Within ML-r2SCAN, the AuPb3/3C-SiC(110) interface is found to have an interfacial energy of 2.23 J m⁻². Within ML-r2SCAN, TiGa3 on InGaAs2(001) is found to have an interfacial energy of 0.92 J m⁻².